Machine-learning estimates, not calculations

Mg on Al's site next to Mg on Al's site in α-Al2O3 (R-3c) was studied in ML-hybrid DFT (HSE06), where its binding energy of the complex (positive if bound) for Mg_Al⁰ + Mg_Al⁺¹ ⇌ (Mg_Al-Mg_Al)⁺¹ equals 0.51 eV.
Within surrogate hybrid DFT (HSE06), a cadmium dopant on a calcium site complexed with a chlorine dopant on a fluorine site in cubic CaF2 (#225) is found to have a binding energy of the complex (positive if bound) for neutral pair from neutral constituents of 0.84 eV.